According to ML-r²SCAN+rVV10, Na7Ta7MnBr21Cl23 [R3m] has an E_f of -1.5 eV per atom.
At the ML-r²SCAN and r²SCAN+rVV10 level, ZnCd₄O₅ [#160] shows a high-frequency dielectric constant of 6.5.
At the ML-r²SCAN+rVV10 with HSE06 band edges level, substitutional carbon in elemental nitrogen [#64] (remark: further charges may be stable) shows an acceptor ionization energy (0/−1) of 3.4 eV.
According to ML-DFT (r2SCAN), ZrNbTi metallic glass (atomic ratio Zr:Nb:Ti = 52:26:22) (remark: a learned potential made the glass) has a mass per unit volume of 6.6 g/cm³.
At the ML-r²SCAN+rVV10 level, Fm-3m Al(100) on P213 CoSi(110) (remark: this method failed a lab check) shows an ideal work of separation of 2.6 J m-2.
At the ML-r²SCAN+rVV10 level, amorphous Zr76Bi14La10 oxide (remark: a learned potential made the glass) shows a Young's modulus of 116 GPa.
At the ML-DFT (r2SCAN) level, VRu4Ge3 [I4/mmm] shows a Drude plasma frequency of 3.0 eV.
At the ML-DFT (r2SCAN) level, a neutral Ga vacancy in Ga7InAs8 [Cm] (Ga-rich) shows a ΔEf of 3.4 eV.
According to ML-r²SCAN+rVV10, BaLiScTe3 [Cmcm] has a hole effective mass mp* of 0.4 m_0.
At the ML-DFT (r2SCAN) level, PuYNa₂S₄ [#10] shows an effective mass of electrons of 11 m_0.
At the ML-r²SCAN with hybrid band edges level, the amorphous ZrO₂/In₂AsP interface (remark: a learned potential made the glass; this method failed a lab check) shows an electron barrier height of 2.4 eV.
According to ML-hybrid DFT (HSE06), a-AlAsSeS (atomic ratio Al:As:Se:S = 12:7:11:70) (remark: a learned potential made the glass) has an estimated bandgap without tail states of 2.5 eV.